Calculated results with some random noise added

With approximate DFT-HSE06, we obtain for Mg on the Hf site complexed with Y on the Hf site in monoclinic HfO2 (remark: the host may rearrange around Mg_Hf(+1)) a binding energy E_b for (Mg_Hf-Y_Hf)^{0} formed from Mg_Hf^{+1} + Y_Hf^{-1} (> 0 is attractive) of 0.82 eV.